Estimates for ideal, clean interfaces

- Cr₂AlC(0001) grown on BaSiN₂(010): ML-predicted r2SCAN+rVV10 (remark: this method failed a lab check: work of separation) work of separation 0.86 J m-2
- Ce(001)/BeO(112̄0) interface: ML-predicted r2SCAN+rVV10 (remark: this method failed a lab check: a work of adhesion's change between two substrates) work of separation 1.27 J m-2
- Pm-3m TiIr3(111) on P63/mmc Cd(10-10): ML-predicted r2SCAN+rVV10 work of separation 2.74 J m-2
- Sc₃InN(100) grown on Be₂C(111): ML-predicted r2SCAN+rVV10 (remark: this method failed a lab check: work of separation) work of separation 1.47 J m-2
- CuAl(001) grown on cubic SrZrO₃(100): ML-predicted r2SCAN+rVV10 (remark: this method failed a lab check: work of separation) work of separation 1.85 J m-2
- Zn₂SnO₄(001) [spinel (100)] grown on NbRuSb(100): ML-predicted r2SCAN+rVV10 work of separation 1.89 J m-2
- Os(0001)/VSi₂(112̄1) interface: ML-predicted r2SCAN+rVV10 (remark: this method has passed no lab check, and failed one on pairs that react) work of separation 4.73 J m-2
- P63/mmc PtSb(10-10) on Fm-3m Co2MnGe(110): ML-predicted r2SCAN+rVV10 work of separation 2.47 J m-2
- FePt(101) grown on AgScO₂(0001): ML-predicted r2SCAN+rVV10 (remark: this method failed a lab check: work of separation) work of separation 1.84 J m-2
- Pm-3m BaSnO3(110) on P42/mnm GeO2(110): ML-predicted r2SCAN+rVV10 work of separation 1.04 J m-2
- P63/mmc SrCuAs(10-10) on Fd-3m ZnCr2O4(100): ML-predicted r2SCAN+rVV10 work of separation 2.16 J m-2
- ScSi(001) grown on NiSi(001): ML-predicted r2SCAN+rVV10 work of separation 2.85 J m-2
- Fm-3m CeO2(110) on R3m InSe(0001): ML-predicted r2SCAN+rVV10 work of separation 0.34 J m-2
- ZnSb(010) grown on CaHI(001): ML-predicted r2SCAN+rVV10 work of separation 0.15 J m-2
- RhSi(110) grown on hexagonal YSi₂(101̄1): ML-predicted r2SCAN+rVV10 work of separation 1.95 J m-2
- Ta(110) grown on ZnTe(110): ML-predicted r2SCAN+rVV10 (remark: this method failed a lab check: work of separation) work of separation 2.02 J m-2